At the ML-DFT (r2SCAN) level, the (111) surface of TiNi5 (Cmmm) shows a work function φ of 4.41 eV. According to ML-r²SCAN+rVV10, amorphous Ti-Al-La-O (cation ratio Ti:Al:La = 71:16:13) (remark: a learned potential made the glass) has a density (d) of 4.25 g/cm^3. According to ML-hybrid DFT (HSE06), amorphous Si31.3Y7.3O36.8N24.5 (remark: a learned potential made the glass) has a predicted band gap (tail states included) of 4.47 eV. At the ML-r²SCAN+rVV10 level, Pt(001) in contact with monoclinic tungsten trioxide-structured WO3(−101) (remark: this method failed a lab check) shows a reversible work per unit area to separate the interface into two free surfaces of 0.58 J m⁻². At the ML-r²SCAN+rVV10 level, Ag2 Au3 I16 In2 K3 (P-1, No. 2) shows a bulk modulus B of 13.2 GPa. According to an ML model of a dielectric-dependent hybrid + SOC, the La0.5Y0.5ScO3–BiGaO3 heterointerface on a (001) NaSbO3 substrate (remark: this method failed a lab check) has a barrier height for holes going from La0.5Y0.5ScO3 to BiGaO3 of -0.95 eV. At the ML-r²SCAN with HSE06 band edges level, Al at the Si position (Al_Si) in silicon carbide (SiC) (P3m1, No. 156) (remark: further charges may be stable) shows a (0/-1) charge transition level above the VBM of 0.40 eV. At the ML-DFT (r2SCAN) level, Hf2 In1 Mg5 Pb4 Pd10 (I4/mmm, No. 139) shows a modulus of rigidity (G) of 26.6 GPa. At the ML-r²SCAN+rVV10 level, Bi2 Rb3 (C2/c, No. 15) shows a bulk modulus B of 13.6 GPa. According to ML-hybrid DFT (HSE06), Si1 Te1 Y2 (I-42d, No. 122) has a predicted bandgap of 0.00 eV. According to ML-r²SCAN with HSE06's shift, amorphous W-Sn-O (cation ratio W:Sn = 64:36) (remark: a learned potential made the glass; this method failed a lab check) has a predicted E_Tauc of 3.96 eV. According to ML-r²SCAN+rVV10, the Ni(110)–ML PtS2 interface has an unrelaxed work of adhesion of 2.26 J m⁻². According to ML-r²SCAN+rVV10, Br4 Mg1 Sr1 (P2/m, No. 10) has a me* of 0.37 m0. At the ML-r²SCAN+U level, the (10-1) surface plane of O6 Pt1 Si2 (P2_1/c, No. 14) shows a specific surface energy of 1.37 J m⁻². At the ML-r²SCAN+rVV10 level, the (100) surface plane of Al5 Nb2 Rh5 (Pmn2_1, No. 31) shows a specific surface energy of 2.24 J m⁻². At the ML-DFT (r2SCAN) level, Al1 Cu2 Pt1 (F-43m, No. 216) shows an intrinsic resistivity at 300 K of 5.9 μΩ·cm. According to ML-DFT (r2SCAN), Pd1 Pt1 Rh6 (P4/mmm, No. 123) has a predicted bandgap of 0.00 eV. At the ML-DFT (r2SCAN) level, the (0001) surface plane of As1 Bi15 Lu16 O48 (R3, No. 146) shows a specific surface energy of 0.73 J m⁻². At the ML-r²SCAN+rVV10 with HSE06 band edges level, monolayer MoSSe (Se side down) on VS2 (remark: this method failed a lab check) shows an n-type barrier height of 1.66 eV. At the ML-DFT (r2SCAN) level, Fe1 Ni2 Si3 (Pnma, No. 62) shows a mean linear CTE at room temperature of 9.2 ×10⁻⁶ K⁻¹. According to ML-r²SCAN+rVV10 with HSE06 band edges, the cubic ZrB12(110)/tetragonal Cu2HgSiTe4(001) contact, lattice match 2 (remark: this method failed a lab check) has an n-type barrier height of 0.30 eV. At the ML-r²SCAN+rVV10 with HSE06 band edges level, the trigonal TiS2(0001)/tetragonal SnO2(100) interface, lattice match 3 shows a barrier height for holes going from TiS2 to SnO2 of 2.68 eV. According to ML-r²SCAN+rVV10 with HSE06 band edges, the TiSi2(010) (Fddd)/layered LiNbO2(0001) contact (remark: this method failed a lab check) has an n-type barrier height of 2.29 eV. According to ML-r²SCAN+rVV10, P42/mnm TiO2(100) on Pnnm Zr2Se(010) (remark: this method failed a lab check) has a work per unit area to separate the interface into two free surfaces of 2.47 J m⁻². According to ML-hybrid DFT (HSE06), KNO3 (R3c) has a high-frequency relative permittivity of 2.13. According to ML-DFT (r2SCAN), Ba1 F6 Os1 (R-3, No. 148) has a predicted bandgap of 0.61 eV. At the ML-hybrid DFT (HSE06) level, Ge at the As position (Ge_As) in Al1 As3 O9 (Cc, No. 9) (remark: further charges may be stable) shows a (+1/0) charge transition level above the VBM of 0.45 eV. At the ML-r²SCAN+rVV10 level, Ge1 Na3 Se2 Te1 (P2_1/c, No. 14) shows a me* of 0.66 m0. According to an ML model of a dielectric-dependent hybrid + SOC, the BaSn0.5Ti0.5O3–NaSbO3 heterointerface on a (001) LaInO3 substrate (remark: this method failed a lab check) has a barrier height for holes going from BaSn0.5Ti0.5O3 to NaSbO3 of 0.22 eV. According to an ML model of a dielectric-dependent hybrid + SOC, the Ba0.5Sr0.5ZrO3–SrZrO3 heterointerface on a (001) BaSn0.5Ti0.5O3 substrate (remark: this method failed a lab check) has a barrier height for holes going from Ba0.5Sr0.5ZrO3 to SrZrO3 of 0.06 eV. According to an ML model of a learned potential, amorphous Si56Al34Sc10 oxynitride with 40% N has a mass per unit volume of 2.88 g/cm^3. According to ML-r²SCAN+rVV10, amorphous silver-germanium-arsenic-antimony (13 at.% Ag, 33 at.% Ge, 12 at.% As and 42 at.% Sb) (remark: a learned potential made the glass) has an elastic modulus (E) of 45.8 GPa.